Learned estimates of DFT results for known or invented materials

trigonal Mg₄P₂O₉ [P3̄c1], single Mg ↔ P site swap, charge: 0 by ML-r2SCAN meta-GGA -> total energy change on exchanging the positions of two nearby atoms 3.44 eV
tetragonal InPS₄ [I4̄], Mg substituting for In, Δμ at the growth limit of lowest defect ΔHf by ML-r²SCAN with HSE06 band edges (remark: further charges may be stable) -> E_form (EF at midgap) 0.17 eV
P-3m1 Sm2O2S(01-11) on P63mc ZnTe(10-10) by ML-r²SCAN+rVV10 (remark: this method failed a lab check) -> work of interfacial separation 0.50 J/m^2
monoclinic Cs₂Cu₂GeO₄ [C2/c] by ML-r2SCAN meta-GGA -> ΔEf -1.42 eV per atom
triclinic KSr₂GdCr₃TeO₁₁ [P1̄] by ML-r²SCAN+U (remark: without LO-TO splitting) -> highest phonon wavenumber at q = 0 (without LO–TO splitting) 803 cm⁻¹
interface of GaSb with Zn₀.₅Cd₀.₅S₀.₁₂₅Se₀.₄₃₇₅Te₀.₄₃₇₅ on In₀.₅₆₂₅Al₀.₄₃₇₅As(001) by ML-HSE06 with spin–orbit coupling (remark: this method failed a lab check) -> valence band offset of GaSb with respect to Zn₀.₅Cd₀.₅S₀.₁₂₅Se₀.₄₃₇₅Te₀.₄₃₇₅ 1.19 eV
Ru(0001)–single-layer Bi₂Se₃ interface by ML-r²SCAN+rVV10 with HSE06 band edges (remark: this method failed a lab check) -> Schottky barrier to the conduction band -0.78 eV
interface of InAs₀.₉₃₇₅Sb₀.₀₆₂₅ with In₀.₁₈₇₅Al₀.₈₁₂₅As₀.₅₆₂₅Sb₀.₄₃₇₅ on In₀.₃₇₅Al₀.₆₂₅As(001) by ML-HSE06 with spin–orbit coupling (remark: this method failed a lab check) -> conduction band offset of In₀.₁₈₇₅Al₀.₈₁₂₅As₀.₅₆₂₅Sb₀.₄₃₇₅ with respect to InAs₀.₉₃₇₅Sb₀.₀₆₂₅ 1.07 eV
tetragonal Sn [I4₁/amd], Si as a dilute alloying solute by ML-r2SCAN meta-GGA -> impurity solution energy relative to its pure element 0.95 eV
C21H24O11 [P1], at 300 K by ML-r2SCAN meta-GGA -> isotope-pure lattice thermal conductivity (LTC) 1.14 W/mK
orthorhombic YCo₁₀Sn₆Pt [Imma] by ML-r2SCAN meta-GGA (remark: without LO-TO splitting) -> highest phonon wavenumber at q = 0 (without LO–TO splitting) 284 cm⁻¹
orthorhombic Na₂Te [Pnma] by ML-r²SCAN+rVV10 (remark: without LO-TO splitting) -> highest phonon wavenumber at q = 0 (without LO–TO splitting) 184 cm⁻¹
tetragonal CuPbCl₂F₂ [P4mm], (111) face by ML-r2SCAN meta-GGA -> surface energy 0.27 J/m^2
triclinic Fe₃SbO₇ [P1̄], (2̄41) face by ML-r2SCAN meta-GGA -> ionization potential (IP) 6.56 eV
orthorhombic Lu₂Te₃ [Fddd], vacancy-mediated Te self-diffusion, ion charge: -2, path: the easiest by ML-HSE06 on a learned potential's paths -> migration barrier 1.87 eV
rhombohedral Sr₃RuN₆ [R3̄] by ML-r2SCAN meta-GGA (remark: without LO-TO splitting) -> highest phonon wavenumber at q = 0 (without LO–TO splitting) 1330 cm⁻¹
rhombohedral Ca₂ScZn₂Sn₃ [R3̄m], (0001) face by ML-r²SCAN+rVV10 -> surface energy 0.83 J/m^2
tetragonal MgPdIn₅ [P4/mmm], (001) face by ML-r2SCAN meta-GGA -> WF 4.06 eV
rhombohedral NaTlCa₂Cl₆ [R3], (101̄0) face by ML-r²SCAN+rVV10 -> surface energy 0.35 J/m^2
orthorhombic Sr₂Te₄As₃Pt₂ [Cmcm] by ML-r²SCAN+rVV10 -> bulk elastic modulus 61 GPa
monoclinic Fe₆Si₅ [C2/m], (201̄) face by ML-r2SCAN meta-GGA -> surface energy 1.91 J/m^2
Mg6AsPN2 [Pmn21] by ML-r²SCAN+rVV10 -> shear modulus G 62 GPa
monoclinic ordered Mg₀.₁₂₅Zn₀.₈₇₅O [Cm], N substituting for O, Δμ at the growth limit of lowest defect ΔHf by ML-r²SCAN with HSE06 band edges (remark: further charges may be stable) -> E_form (EF at midgap) 2.45 eV
rhombohedral MgAl₄Sb₄S [R3m], (112̄0) face by ML-r2SCAN meta-GGA -> ionization potential (IP) 5.19 eV
hexagonal LiBS₂ [P6₃mc], (213̄0) face by ML-r2SCAN meta-GGA -> surface energy 0.24 J/m^2
NiSi(001) (Pnma) on top of BaSnF₆(112̄0) (R3̄) by ML-r²SCAN+rVV10 with HSE06 band edges (remark: this method failed a lab check) -> Schottky barrier to the conduction band 0.74 eV
MgCoP [P4/nmm] by ML-r2SCAN meta-GGA -> electrical resistivity at 300 K 25.4 uOhm cm
monoclinic Cd₂Sn₂AsP₃ [C2] by ML-r²SCAN+rVV10 -> isotopically pure average lattice thermal conductivity at 300 K (r2SCAN, BTE) 12.7 W/mK
interface of AlP₀.₁₂₅Sb₀.₈₇₅ with InAs on InP(001) by ML-HSE06 with spin–orbit coupling (remark: this method failed a lab check) -> valence band offset of AlP₀.₁₂₅Sb₀.₈₇₅ with respect to InAs 0.20 eV
Y₂C(0001) (R3̄m) deposited on LiZnN(110) (F4̄3m) by ML-r²SCAN+rVV10 (remark: this method failed a lab check) -> work of interfacial separation 2.21 J/m^2
interface of Al₀.₅₆₂₅Ga₀.₄₃₇₅As with Al₀.₃₇₅Ga₀.₆₂₅As on AlAs₀.₇₅Sb₀.₂₅(001) by ML-HSE06 with spin–orbit coupling (remark: this method failed a lab check) -> conduction band offset of Al₀.₃₇₅Ga₀.₆₂₅As with respect to Al₀.₅₆₂₅Ga₀.₄₃₇₅As -0.13 eV
hexagonal ordered CoSe₀.₅S₁.₅ [P6̄m2], single S ↔ Se site swap, charge: 0 by ML-r²SCAN+rVV10 -> total energy change on exchanging the positions of two nearby atoms -0.05 eV